Values estimated by a neural network for materials that may not exist.

Compound & Theory & Remark & Φm,eff [eV] \\
\hline
crystalline Rh3Re/a-ZrO2 stack & ML-r2SCAN & a learned potential made the glass; this method failed a lab check & 4.59 \\